Learned estimates of DFT results for possibly hypothetical materials:

We ran ML-r2SCAN+rVV10 on IrO₂(110) (P4₂/mnm)/Sr₃As₄(110) (Fdd2), lattice match 3 (remark: this method failed a lab check) and found that its work of separation (WoS) is 2.20 J/m2.
When LaVO₄(010) (P2₁/c)/AlInP₂(100) (P-4m2) [zincblende (110)] is calculated with ML-r2SCAN+rVV10 (remark: this method failed a lab check), the work of separation (WoS) is 0.98 J/m2.
We ran ML-r2SCAN+rVV10 on BaF₂(110) (Fm-3m)/CaSO₄(001) (Cmcm) (remark: this method failed a lab check) and found that its work of separation (WoS) is 0.49 J/m2.
When Ag₂SO₄(111) (Fddd)/Cu(111) (Fm-3m), lattice match 2 is calculated with ML-r2SCAN+rVV10 (remark: this method failed a lab check), the work of separation (WoS) is 1.40 J/m2.
When TiN(100) (Fm-3m)/PbTiO₃(100) (P4mm) is calculated with ML-r2SCAN+rVV10 (remark: this method failed a lab check), the work of separation (WoS) is 2.23 J/m2.
We ran ML-r2SCAN+rVV10 on RuO₂(101) (P4₂/mnm)/Al(100) (Fm-3m) (remark: this method failed a lab check) and found that its work of separation (WoS) is 3.83 J/m2.
We ran ML-r2SCAN+rVV10 on P63/mmc NbSe2(0001) on Fm-3m HfN(100) (remark: this method failed a lab check) and found that its work of separation (WoS) is 2.10 J/m2.
We ran ML-r2SCAN+rVV10 on TiC(100) (Fm-3m)/InP(111)B (F-43m) (remark: this method failed a lab check) and found that its work of separation (WoS) is 1.35 J/m2.
We ran ML-r2SCAN+rVV10 on LiNbO₂(0001) (P6₃/mmc)/LiCoO₂(0001) (R-3m) (remark: this method failed a lab check) and found that its work of separation (WoS) is 2.59 J/m2.
When La₂SiO₅(010) (P2₁/c)/BaWO₄(001) (I4₁/a) is calculated with ML-r2SCAN+rVV10 (remark: this method failed a lab check), the work of separation (WoS) is 0.95 J/m2.
We ran ML-r2SCAN+rVV10 on TiC(100) (Fm-3m)/ZnO(11-20) (P6₃mc) (remark: this method failed a lab check) and found that its work of separation (WoS) is 1.67 J/m2.
We ran ML-r2SCAN+rVV10 on YSi(001) (Cmcm)/ZrO₂(100) (P4₂/nmc) (remark: this method failed a lab check) and found that its work of separation (WoS) is 1.52 J/m2.
When P-4m2 CdZnTe2(100) [zincblende (110)] on Cm InLa3N4(010) [wurtzite (11-20)] is calculated with ML-r2SCAN+rVV10 (remark: this method failed a lab check), the work of separation (WoS) is 0.94 J/m2.
We ran ML-r2SCAN+rVV10 on Fd-3m LaMg2(110) on P-3m1 HfTe2(0001) (remark: this method failed a lab check) and found that its work of separation (WoS) is 1.11 J/m2.
When In(110) (I4/mmm)/CuAlSe₂(110) (I-42d) is calculated with ML-r2SCAN+rVV10 (remark: this method failed a lab check), the work of separation (WoS) is 0.59 J/m2.
We ran ML-r2SCAN+rVV10 on Pt(111) (Fm-3m)/ThP(100) (Fm-3m) (remark: this method failed a lab check) and found that its work of separation (WoS) is 3.64 J/m2.
We ran ML-r2SCAN+rVV10 on SrBiO₃(011) (P2₁/c)/InP(111)B (F-43m) (remark: this method failed a lab check) and found that its work of separation (WoS) is 1.53 J/m2.
When TiSi₂(010) (Fddd)/NbO(100) (Pm-3m) is calculated with ML-r2SCAN+rVV10 (remark: this method failed a lab check), the work of separation (WoS) is 3.51 J/m2.
When Pbam Pb3O4(100) on Fd-3m NdPt2(111), fit 3 is calculated with ML-r2SCAN+rVV10 (remark: this method failed a lab check), the work of separation (WoS) is 3.44 J/m2.
We ran ML-r2SCAN+rVV10 on Pb(111) (Fm-3m)/Tl(0001) (P6₃/mmc) (remark: this method failed a lab check) and found that its work of separation (WoS) is 0.85 J/m2.
We ran ML-r2SCAN+rVV10 on Li(100) (Im-3m)/Bi₂Ru₂O₇(100) (Fd-3m) (remark: this method failed a lab check) and found that its work of separation (WoS) is 3.94 J/m2.
We ran ML-r2SCAN+rVV10 on KAuO₂(010) (Pmmm)/TaN(100) (Fm-3m) (remark: this method failed a lab check) and found that its work of separation (WoS) is 0.35 J/m2.
We ran ML-r2SCAN+rVV10 on Pt(100) (Fm-3m)/Th(111) (Fm-3m) (remark: this method failed a lab check) and found that its work of separation (WoS) is 5.45 J/m2.
We ran ML-r2SCAN+rVV10 on HfSe₃(001) (P2₁/m)/NdAlO₃(10-14) (R-3c) (remark: this method failed a lab check) and found that its work of separation (WoS) is 0.39 J/m2.
When CdCl₂(0001) (R-3m)/TlI(001) (Cmcm) is calculated with ML-r2SCAN+rVV10 (remark: this method failed a lab check), the work of separation (WoS) is 0.19 J/m2.
We ran ML-r2SCAN+rVV10 on CsAu(110) (Pm-3m)/CuCrO₂(11-20) (R-3m) (remark: this method failed a lab check) and found that its work of separation (WoS) is 0.85 J/m2.
We ran ML-r2SCAN+rVV10 on P4/nmm PrOCl(001) on Cmc21 Sr2Nb2O7(010) (remark: this method failed a lab check) and found that its work of separation (WoS) is 0.56 J/m2.
When TiSe₂(0001) (P-3m1)/SrTe(100) (Fm-3m) is calculated with ML-r2SCAN+rVV10 (remark: this method failed a lab check), the work of separation (WoS) is 0.38 J/m2.
We ran ML-r2SCAN+rVV10 on Na(110) (Im-3m)/Ba₂TiO₄(10-1) (P2₁/c) (remark: this method failed a lab check) and found that its work of separation (WoS) is 0.59 J/m2.
We ran ML-r2SCAN+rVV10 on BaAg₅(0001) (P6/mmm)/GdAlO₃(110) (Pnma) (remark: this method failed a lab check) and found that its work of separation (WoS) is 1.05 J/m2.
When I-43m Ca4Al6O13(100) on Fm-3m Mg2Si(110) is calculated with ML-r2SCAN+rVV10 (remark: this method failed a lab check), the work of separation (WoS) is 1.02 J/m2.
We ran ML-r2SCAN+rVV10 on Ar(100) (Fm-3m)/PbI₂(0001) (P6₃mc) [4H polytype], lattice match 2 (remark: this method failed a lab check) and found that its work of separation (WoS) is 0.12 J/m2.